Machine-learning estimates, not calculations

germanium, first-neighbour pair formed by a single Cl interstitial and Si at a site normally held by Ge by surrogate HSE06 -> binding energy (positive if they attract) (Fermi level at mid-gap) 0.28 eV
C [Fd-3m], nearest-neighbor pair of chlorine at a carbon site and aluminum substituting for carbon by surrogate HSE06 -> binding energy for E_F pinned at the valence band's top 3.19 eV
monoclinic ZrO2 [P21/c], single Si atom replacing O and the Ca-on-Zr substitution on neighbouring sites by ML-HSE06 -> fixed-charge binding energy for Ca_Zr(-2) + Si_O(+1) → Ca_Zr–Si_O(-1) 1.06 eV
InGaZnO4 [P2/m], Fe_Zn substitution next to a Sn_In substitution, an ordered alloy by ML-predicted HSE06 -> energy released by the reaction Fe_Zn(0) + Sn_In(+1) → Fe_Zn–Sn_In(+1) 0 eV
4H-SiC, Ag on Si's site next to interstitial C by ML-predicted HSE06 -> complex binding energy for total charge -1 2.71 eV
diamond cubic Si [Fd-3m], extra, interstitial carbon atom next to a potassium atom at an interstitial site by surrogate HSE06 -> binding energy (positive if they attract) (C_i(-1) + K_i(+1) → C_i–K_i(0)) 1.1 eV
monoclinic HfO2 [P21/c], Nb_Hf substitution next to substitutional Nb on the Hf sublattice by estimated HSE06 -> charge-neutral pair binding energy 0.13 eV
wurtzite AlN, As substituting for N and interstitial N side by side by ML-HSE06 -> pair binding energy for a Fermi level at the valence band's top 0.75 eV
HfZrO4 [Pc], single O vacancy in the first coordination shell of Mg on the Zr sublattice, an ordered alloy by ML-predicted HSE06 -> binding energy (positive if they attract) (between neutral defects) 6.87 eV
bulk 2H-WS2, Li on W's site next to interstitial C by ML-predicted HSE06 -> Fermi-level-dependent binding energy at the valence band's top 3.04 eV
zinc-blende CdTe, interstitial Be and a single Cl atom replacing Te side by side by ML-HSE06 -> binding energy in the neutral charge state 0.56 eV
A-La2O3, Al_La-F_i pair by surrogate HSE06 -> binding energy for all-neutral constituents 0.38 eV
h-BN [P63/mmc], 1NN complex of a single F atom replacing N with one N atom in an interstitial position by ML-predicted HSE06 -> binding energy for F_N(+1) + N_i(-1) → F_N–N_i(0) 5.47 eV
beta-Si3N4, one Ge atom in place of a host Si atom paired with one As atom in place of a host N atom at nearest-neighbour distance by ML-HSE06 -> energy lowering upon pairing, As_N(+2) + Ge_Si(0) → As_N–Ge_Si(+2) 0.57 eV
zinc-blende GaAs, Ag on the Ga site next to a C atom at an interstitial site by ML-predicted HSE06 -> binding energy with the Fermi level at mid-gap 0.73 eV
zinc-blende InP, K_In-V_In complex by ML-HSE06 -> stabilization energy of the pair in K_In(-2) + v_In(0) → K_In–v_In(-2) 1.14 eV
cubic Y2O3 [Ia-3], complex of a C_O substitution and a vacant O site by ML-HSE06 -> binding energy (positive if they attract) (C_O(-1) + v_O(+1) → C_O–v_O(0)) 1.32 eV
monoclinic Ga2O3, Nb on the Ga site paired with a vacancy on the Ga site by surrogate HSE06 -> fixed-charge binding energy for Nb_Ga(+2) + v_Ga(-1) → Nb_Ga–v_Ga(+1) 1.51 eV
orthorhombic Si2N2O, interstitial H next to interstitial Li by ML-HSE06 -> binding energy for E_F pinned at the conduction band's bottom -0.21 eV
CuAu-I ordered InGaAs2 [P-4m2], complex of nickel in place of one indium atom and sulfur at an arsenic site, an ordered alloy by ML-estimated HSE06 -> binding energy (positive if they attract) (Ni_In(-1) + S_As(+1) → Ni_In–S_As(0)) 0.42 eV
wurtzite ZnO, Zn interstitial and the Co interstitial on neighbouring sites by ML-HSE06 -> binding energy (positive if they attract) (between neutral defects) -0.32 eV
cubic BAs [F-43m], 1NN complex of Mg substituting for B with the K_i defect by ML-predicted HSE06 -> binding energy with pair and constituents neutral 2.62 eV
cuprite Cu2O, nearest-neighbour pair of a single Y atom replacing Cu and the Ca_Cu substitutional defect by ML-predicted HSE06 -> binding energy (positive if they attract) (Ca_Cu(+1) + Y_Cu(0) → Ca_Cu–Y_Cu(+1)) 0.51 eV
antiferrodistortive SrTiO3, copper in place of one strontium atom next to interstitial titanium by ML-estimated HSE06 -> equilibrium binding energy at the conduction band's bottom 1.42 eV